Neural-network predictions for materials that may not exist (not simulated directly):

Task: estimate the ML-r2SCAN result for MnRh2Au [P4/mmm].
Answer: interband ε2 (1.25 eV) 41.5

Task: estimate the ML-r2SCAN+rVV10 result for Ba2GaN [Pnma].
Answer: interband ε2 (1.25 eV) 8.0

Q: What does ML-r2SCAN give for BaIrPtZn [R3m]?
A: The interband ε2 (1.25 eV) is 16.1.

Task: estimate the ML-r2SCAN result for CuPd2Ru2 [P4/mbm].
Answer: interband ε2 (1.25 eV) 63

Task: estimate the ML-r2SCAN result for Ga9Ge2Sr3 [Immm].
Answer: interband ε2 (1.25 eV) 34.0

Task: estimate the ML-r2SCAN result for GaLa2Sn4Zn3 [P-4m2].
Answer: interband ε2 (1.25 eV) 33.4

Task: estimate the ML-r2SCAN+U result for SrCo2Ni2Ag3O12 [P3m1].
Answer: interband ε2 (1.25 eV) 10.3

Task: estimate the ML-r2SCAN result for Mg2Rh2Sb [C2/c].
Answer: interband ε2 (1.25 eV) 25.3

Q: What does ML-r2SCAN give for LaZnGe2In [I-4m2]?
A: The interband ε2 (1.25 eV) is 28.8.

Q: What does ML-r2SCAN give for NSnTi3 [Cmcm]?
A: The interband ε2 (1.25 eV) is 26.1.

Task: estimate the ML-r2SCAN result for CuRhAsO6 [P-31c].
Answer: interband ε2 (1.25 eV) 4.42

Task: estimate the ML-r2SCAN result for La5RhZn4 [P4/mmm].
Answer: interband ε2 (1.25 eV) 27.6

Task: estimate the ML-r2SCAN+rVV10 result for Ga2SbSn [I-42d].
Answer: interband ε2 (1.25 eV) 7.7

Q: What does ML-r2SCAN give for Ag6BiRh [P4/mmm]?
A: The interband ε2 (1.25 eV) is 30.6.

Q: What does ML-r2SCAN give for GeLaTaZn [F-43m]?
A: The interband ε2 (1.25 eV) is 27.8.

Q: What does ML-r2SCAN give for Ra2CuH6 [Fm-3m]?
A: The interband ε2 (1.25 eV) is 0.84.

Task: estimate the ML-r2SCAN result for AgIn2Ni4Sc4Ti3 [I4/m].
Answer: interband ε2 (1.25 eV) 29.6

Task: estimate the ML-r2SCAN result for IrMg36Ru6Zr5 [C2].
Answer: interband ε2 (1.25 eV) 35.9

Q: What does ML-r2SCAN give for Zn3W [Pm-3m]?
A: The interband ε2 (1.25 eV) is 14.4.

Task: estimate the ML-r2SCAN result for CoAu2 [R-3].
Answer: interband ε2 (1.25 eV) 36.4

Task: estimate the ML-r2SCAN result for As3SnSr2Zr4 [P-4m2].
Answer: interband ε2 (1.25 eV) 15.5

Task: estimate the ML-r2SCAN result for Sr2Sc15Nb2Ga3Tc3 [Cm].
Answer: interband ε2 (1.25 eV) 30.3

Task: estimate the ML-r2SCAN result for Ag5Ga2Mg2 [P-1].
Answer: interband ε2 (1.25 eV) 36.9

Task: estimate the ML-r2SCAN result for BaYScPt [P4/mmm].
Answer: interband ε2 (1.25 eV) 23.8